Estimates, from a fitted model

For each compound: ML-estimated Debye temperature [kelvin]; ML-estimated average volume per atom [Å³]
V0.07Nb0.93 (Im-3m, no. 229): 269, 17.82
NaZrAg3O4: 265, 14.30
Ni2TeO4: 399, 12.06
Ge3Au: 220, 19.60
Na6NiGe2 (C2/m): 244, 25.8
FeIr2B2: 308, 10.55
SrFeAs2Os: 242, 19.31
Fe0.05GeW1.95N: 355, 12.82
HfSi0.948As0.632Se0.39: 373, 17.84
Sr3Mn2IrF9: 324, 15.03
TaMnNbV: 318, 15.49
FePVGe: 478, 13.07
O7Os2Pr2: 428, 12.65
Na3Zn2SbO6: 477, 11.17
PrFePt3 (I4mm, no. 107): 229, 17.26
NbGaB2: 639, 10.97
SrCoAs: 280, 22.0
In3AgTe2S3: 178, 28.3
PO2: 350, 13.53
HoNbTi: 219, 21.7
NaCu3Mn4O12 (Im-3, no. 204): 613, 9.29
Ni0.96Sn0.04: 438, 11.18
CaPdSb: 254, 22.9
Sm3Ag5B2: 225, 19.23
Mo5As1.2B1.8: 450, 12.99
Re7Mo3: 357, 14.99
TbNb6P6: 478, 16.47
DySc3(BO3)4: 599, 10.69
TbFe4Ag: 312, 15.54
SrZrSb: 233, 29.2
Mg0.98Ca0.02WO4: 450, 11.01
Bi2Cl: 128, 32.2